Ge1 Hf1 S5 Sr2 (space group Cmc21)
functional: ML-r²SCAN shifted to the HSE06 gap
n_c(589 nm): 2.82